Output of a DFT surrogate for known or invented materials:

ML-r²SCAN run on SiCu2Sn (No. 194) finished: reflectivity for light of wavelength 650 nm = 71.5 %
ML-r²SCAN run on TiYN2 (titanium yttrium nitride) (No. 123) finished: reflectivity for light of wavelength 650 nm = 28.6 %
ML-r²SCAN run on Sn-Ga-Al compound SnGa4Al5 (No. 47) finished: reflectivity for light of wavelength 650 nm = 90.9 %
ML-r²SCAN run on ThNi2BiRh2Au2 (No. 63) finished: reflectivity for light of wavelength 650 nm = 55.9 %
ML-r²SCAN run on Ca-Ag compound CaAg3 (No. 221) finished: reflectivity for light of wavelength 650 nm = 81.3 %
ML-r²SCAN run on KCu3S3 (potassium copper sulfide) (No. 148) finished: reflectivity for light of wavelength 650 nm = 12.6 %
ML-r²SCAN run on Y-Pt-Ag-In compound Y3PtAg2In3 (No. 189) finished: reflectivity for light of wavelength 650 nm = 54.1 %
ML-r²SCAN run on alpha-PtBi2 finished: reflectivity for light of wavelength 650 nm = 61.7 %